Estimated by a model fitted to DFT

With ML-estimated r2SCAN+rVV10, we obtain for a CoCr<sub>2</sub>O<sub>4</sub>(110)/As<sub>2</sub>Se<sub>3</sub>(010) junction a W<sub>sep</sub> of 0.79 J/m^2.